# Machine-learning estimates for materials that may not exist

Q: What does ML-r2SCAN meta-GGA give for the (In_P + P_In) defect complex in ordered InAs0.5P0.5 (space group I-4m2) (charge: 0)?
A: The formation energy of a close antisite pair is 2.60 eV.

Q: What does ML-r2SCAN meta-GGA give for the (U_Cu + Cu_U) defect complex in Cu4U3B2 (space group P4/mmm) (charge: 0)?
A: The formation energy of a close antisite pair is 2.28 eV.

Task: estimate the ML-r2SCAN meta-GGA result for the (Mn_Pd + Pd_Mn) defect complex in TiMnPd (space group Pnma) (charge: 0).
Answer: formation energy of a close antisite pair 0.27 eV

Q: What does ML-r2SCAN meta-GGA give for the (Ba_Ag + Ag_Ba) defect complex in Ba4AgGe3 (space group Pmm2) (charge: 0)?
A: The formation energy of a close antisite pair is 1.99 eV.

Q: What does ML-r2SCAN meta-GGA give for the (Ir_Zr + Zr_Ir) defect complex in Zr3Sc6Bi2Ir3Pd (space group P4/mmm) (charge: 0)?
A: The formation energy of a close antisite pair is 2.25 eV.

Q: What does ML-r2SCAN+rVV10 give for the (Cd_Ba + Ba_Cd) defect complex in BaCdSb2Te7 (space group P-1) (charge: 0)?
A: The formation energy of a close antisite pair is 1.13 eV.

Q: What does ML-r2SCAN meta-GGA give for the (Ga_Al + Al_Ga) defect complex in CaAuGaAl (space group Amm2) (charge: 0)?
A: The formation energy of a close antisite pair is 0.30 eV.

Task: estimate the ML-r2SCAN meta-GGA result for the (Hf_Se + Se_Hf) defect complex in Hf2N2Se (space group Immm) (charge: 0).
Answer: formation energy of a close antisite pair 8.85 eV

Q: What does ML-r2SCAN meta-GGA give for Ge and Ni on each other's sites in GeNi5 (space group F-43m) (charge: 0)?
A: The formation energy of a close antisite pair is 0.97 eV.

Task: estimate the ML-r2SCAN meta-GGA result for the (Co_Ga + Ga_Co) defect complex in CoGa7 (space group P-6m2) (charge: 0).
Answer: formation energy of a close antisite pair 0.57 eV

Task: estimate the ML-r2SCAN meta-GGA result for the (O_C + C_O) defect complex in H13C32O8F13 (space group P-1) (charge: 0).
Answer: formation energy of a close antisite pair 0.43 eV

Task: estimate the ML-r2SCAN meta-GGA result for the (Ir_Sr + Sr_Ir) defect complex in Sr3YIr8 (space group R3m) (charge: 0).
Answer: formation energy of a close antisite pair 3.29 eV